A fitted model's guesses for known or invented materials (not simulated directly).

With ML-DFT (r2SCAN), we obtain for monoclinic Ba3 Cs1 Ir1 O24 Te1 (space group Cm, monoclinic) an electronic permittivity of 3.58.
Calculations on monoclinic Cu1 Ga1 O6 Ti2 (space group C2/m, monoclinic) with ML-DFT (r2SCAN) yield an electronic permittivity of 5.25.
With ML-r2SCAN and r2SCAN+rVV10, we obtain for triclinic Cl8 Cs1 In1 Rb1 Tl3 (space group P-1, triclinic) an electronic permittivity of 3.22.
With ML-HSE06, on the structure from r2SCAN+U, we obtain for tetragonal Al14 Ga2 Ni7 O32 Sn1 (space group P-4, tetragonal) an electronic permittivity of 3.54.
With ML-hybrid DFT (HSE06), we obtain for triclinic Ho2 Mg1 O14 Se2 W2 (space group P-1, triclinic) an electronic permittivity of 3.56.
With ML-hybrid DFT (HSE06), we obtain for LiMg6InO8 (space group P4/mmm) an electronic permittivity of 3.20.
With ML-DFT (r2SCAN), we obtain for rhombohedral In4 Se8 Sn1 (space group R3m, rhombohedral) an electronic permittivity of 8.8.
Calculations on triclinic Au3 F17 La1 Mg2 Ra1 (space group P-1, triclinic) with ML-PBEsol+U yield an electronic permittivity of 2.98.
With ML-hybrid DFT (HSE06), we obtain for triclinic Br6 I2 Np1 Rb1 (space group P-1, triclinic) an electronic permittivity of 4.35.
Calculations on Sr6La2Al4O15 (space group Cc) with ML-DFT (r2SCAN) yield an electronic permittivity by r2SCAN of 3.49.
With ML-DFT (r2SCAN), we obtain for monoclinic silver pyrovanadate (space group C2, monoclinic) an electronic permittivity by r2SCAN of 5.35.
With ML-HSE06, on the structure from r2SCAN+U, we obtain for monoclinic Cr1 Fe1 La1 Mo1 O6 (space group P2_1, monoclinic) an electronic permittivity of 5.84.
With ML-hybrid DFT (HSE06), we obtain for tetragonal lithium aluminum selenide (space group I-42d, tetragonal) an electronic permittivity of 4.56.
Calculations on PbAg2SiTe4 (space group P3221) with ML-DFT (r2SCAN) yield an electronic permittivity by r2SCAN of 13.1.
With ML-r2SCAN and r2SCAN+rVV10, we obtain for Sb2S3 (space group P-3m1) an electronic permittivity of 14.3.
With ML-hybrid DFT (HSE06), we obtain for orthorhombic Cl3 N1 O1 Ru1 (space group Cmcm, orthorhombic) an electronic permittivity of 3.93.
With ML-DFT (r2SCAN), we obtain for CsNaCd3O4 (space group Cm) an electronic permittivity by r2SCAN of 4.47.
With ML-hybrid DFT (HSE06), we obtain for orthorhombic ordered K1.5Na0.5NpHgS4 (space group Cmc2_1, orthorhombic) an electronic permittivity of 5.06.
Calculations on CaZn(AsO4)(OH) (space group P212121) with ML-HSE06, on the structure from r2SCAN yield an electronic permittivity of 3.06.
Calculations on CsTlGeOS2 (space group C2/m) with ML-hybrid DFT (HSE06) yield an electronic permittivity of 4.10.
Calculations on triclinic ordered Cs0.25Na0.75Te2I3 (space group P1, triclinic) with ML-DFT (r2SCAN) yield an electronic permittivity by r2SCAN of 6.72.
With ML-r2SCAN and r2SCAN+rVV10, we obtain for orthorhombic Ag1 S3 U1 (space group Pnma, orthorhombic) an electronic permittivity of 10.3.
Calculations on orthorhombic Ba1 Mg1 S3 Zn1 (space group Cmcm, orthorhombic) with ML-hybrid DFT (HSE06) yield an electronic permittivity of 4.97.
Calculations on trigonal ordered K0.75Rb0.75Li0.5MoO4 (space group P-3m1, trigonal) with ML-DFT (r2SCAN) yield an electronic permittivity of 2.64.
With ML-hybrid DFT (HSE06), we obtain for rhombohedral Cu3 Nb1 S3 Se1 (space group R3m, rhombohedral) an electronic permittivity of 5.74.
With ML-DFT (r2SCAN), we obtain for rhombohedral K1 Nb1 P2 S8 (space group R-3, rhombohedral) an electronic permittivity of 6.41.
Calculations on orthorhombic F7 Fe1 Zr1 (space group Cmme, orthorhombic) with ML-r2SCAN+U and HSE06 yield an electronic permittivity of 2.46.
With ML-DFT (r2SCAN), we obtain for cubic S1 Tc1 Te1 (space group F-43m, cubic) an electronic permittivity of 18.5.
Calculations on monoclinic Bi1 Ca2 Nd1 O6 (space group C2/m, monoclinic) with ML-hybrid DFT (HSE06) yield an electronic permittivity of 3.99.
With ML-DFT (r2SCAN), we obtain for tetragonal Ba5 Bi2 S2 (space group P4/mmm, tetragonal) an electronic permittivity by r2SCAN of 8.1.
Calculations on orthorhombic B2 K3 La1 O6 (space group Pnnm, orthorhombic) with ML-hybrid DFT (HSE06) yield an electronic permittivity of 2.61.
With ML-DFT (r2SCAN), we obtain for trigonal Al2 Mg2 Te5 (space group P-3m1, trigonal) an electronic permittivity by r2SCAN of 6.97.